Estimated by a model fitted to DFT

Formula & Functional & Remark & Result \\
\hline
P2₁/m TaSe₃(10-2)/P2₁/m Nb₂Se₃(10-1) stack & ML-estimated r2SCAN+rVV10 & - & work of separation (WoS) 0.39 J/m² \\
interface between Nb(110) and α-cristobalite-type SiO₂(111) & ML-estimated r2SCAN+rVV10 & this method failed a lab check: a work of adhesion's change between two substrates & interfacial cleavage energy 1.53 J/m² \\
Pnma HfSi(001)/P3₁21 BaZnO₂(10-10) stack & ML-estimated r2SCAN+rVV10 & this method failed a lab check: work of separation & work of separation (WoS) 2.66 J/m² \\
R-3m Sb(01-15)/P6₃/mmc Ti(0001) stack & ML-estimated r2SCAN+rVV10 & - & work of separation (WoS) 2.61 J/m² \\
Pnma PtSi(100)/Pnma MoO₃(100) stack & ML-estimated r2SCAN+rVV10 & this method failed a lab check: work of separation & work of separation (WoS) 1.33 J/m² \\
interface between Ag(111) and MoSi₂(101) & ML-estimated r2SCAN+rVV10 & this method has passed no lab check, and failed one on pairs that react & interfacial cleavage energy 2.32 J/m² \\
interface between Ga(010) and VC(001) & ML-estimated r2SCAN+rVV10 & this method has passed no lab check, and failed one on pairs that react & interfacial cleavage energy 1.54 J/m² \\
Pbcn Mo2C(101) on P21 Te2O5(001) & ML-estimated r2SCAN+rVV10 & this method failed a lab check: work of separation & work of separation (WoS) 2.25 J/m² \\